KTaO<sub>3</sub>/Ca<sub>0.5</sub>Ba<sub>0.5</sub>HfO<sub>3</sub> heterojunction on a (001) LaYO<sub>3</sub> substrate / an ML model of a dielectric-dependent hybrid + SOC (remark: this method failed a lab check) / conduction band offset ΔE<sub>c</sub> (positive if lower in the first layer) 2.12 eV
CaBeOS (space group P63mc), (0001) surface, from the bulk band edges / ML-r2SCAN meta-GGA / ionisation energy 5.79 eV
orthorhombic Ag<sub>3</sub>Sn(001)/tetragonal AgAlSe<sub>2</sub>(103) / ML-r2SCAN+rVV10 with HSE06 band edges (remark: this method failed a lab check) / n-type Schottky barrier height 1.02 eV
Sr<sub>3</sub>Zn<sub>3</sub>Si<sub>2</sub> (space group Cmcm) / ML-r2SCAN meta-GGA / ΔE<sub>f</sub> -0.38 eV/atom
C<sub>16</sub>H<sub>19</sub>ClFN (space group P-1) / ML-r2SCAN+rVV10 / estimated band gap 3.69 eV
a-Sn<sub>0.31</sub>In<sub>0.26</sub>Bi<sub>0.22</sub>La<sub>0.21</sub>O<sub>x</sub> / ML-r2SCAN+rVV10 (remark: a learned potential made the glass) / energy of formation -2.14 eV/atom
Lu<sub>2</sub>Ir<sub>9</sub>Al (space group Cmmm), (111) surface / ML-r2SCAN meta-GGA / surface energy γ 2.25 J m-2
Rb<sub>2</sub>HfNiMoF<sub>12</sub> (space group P2/c), 300 K / ML-r2SCAN+U / isotope-pure lattice thermal conductivity (LTC) 0.81 W/m·K
ordered Mg<sub>0.125</sub>Cd<sub>0.875</sub>Te (space group F-43m), Fe-on-Cd substitution (FeCd), in the growth environment that most promotes this defect / ML-r2SCAN+rVV10 with HSE06 band edges (remark: further charges may be stable) / ΔH<sub>f</sub> (E<sub>F</sub> = E<sub>VBM</sub> + E<sub>g</sub>/2) 0.51 eV
Rb<sub>6</sub>Sn<sub>2</sub>S<sub>7</sub> (space group C2/c) / ML-r2SCAN meta-GGA / effective hole mass 8.8 m0
Ca<sub>2</sub>CuRuO<sub>6</sub> (space group I4/mmm) / ML-r2SCAN meta-GGA / G 61 GPa
Sr<sub>3</sub>Al<sub>3</sub>Ge<sub>2</sub> (space group Cmcm) / ML-PBEsol + SOC / ρ(300 K) 72 micro-ohm cm